compound, method, remark, Schottky barrier to the conduction band [eV]
"Pt2Ge on Si(110), with segregated Be", ML-r²SCAN with HSE06 band edges, this method failed a lab check, 0.72
Ti5Si3/AlN(10-10), ML-r²SCAN with HSE06 band edges, this method failed a lab check, 2.40
YGa/CdSe(0001), ML-r²SCAN with HSE06 band edges, this method failed a lab check, -0.61
CoPt3/6H-SiC(0001), ML-r²SCAN with HSE06 band edges, this method failed a lab check, 1.70
"Ti3SiC2/Si(111), with B segregation", ML-r²SCAN with HSE06 band edges, this method failed a lab check, 0.52
ScPt on N-terminated diamond(110), ML-r²SCAN with HSE06 band edges, this method failed a lab check, 2.57
ZrW2/β-Ga2O3(-201), ML-r²SCAN with HSE06 band edges, this method failed a lab check, -0.13
CoGa on β-Ga2O3(001), ML-r²SCAN with HSE06 band edges, this method failed a lab check, 0.78
TiH2 on α-Ga2O3(0001), ML-r²SCAN with HSE06 band edges, this method failed a lab check, 0.23
Hf2Ga/Ge(001), ML-r²SCAN with HSE06 band edges, this method failed a lab check, 0.47
HfRh3 on c-BN(110), ML-r²SCAN with HSE06 band edges, this method failed a lab check, 2.97
MoNi4/diamond(110), ML-r²SCAN with HSE06 band edges, this method failed a lab check, 4.36
BePd/InGaAs2(001), ML-r²SCAN with HSE06 band edges, this method failed a lab check, -0.01
Sc3In on Ge(001), ML-r²SCAN with HSE06 band edges, this method failed a lab check, 0.25
ScAg4/Si(110), ML-r²SCAN with HSE06 band edges, this method failed a lab check, 0.38
Y5Ge3/InP(001), ML-r²SCAN with HSE06 band edges, this method failed a lab check, 0.11
YSn3/BeTe(001), ML-r²SCAN with HSE06 band edges, this method failed a lab check, 1.47
"Ti3SiC2/Si(001), with Te segregation", ML-r²SCAN with HSE06 band edges, this method failed a lab check, 0.32
NiSi2 on ZnO(10-10), ML-r²SCAN with HSE06 band edges, this method failed a lab check, -0.12
Ca2In/CdSe(10-10), ML-r²SCAN with HSE06 band edges, this method failed a lab check, -0.47
Ti2N/InP(001), ML-r²SCAN with HSE06 band edges, this method failed a lab check, 0.35
PtSi on diamond(110), ML-r²SCAN with HSE06 band edges, this method failed a lab check, 4.41
WGe2/4H-SiC(000-1), ML-r²SCAN with HSE06 band edges, this method failed a lab check, 1.67
Rh2Ge/Ge(110), ML-r²SCAN with HSE06 band edges, this method failed a lab check, 0.59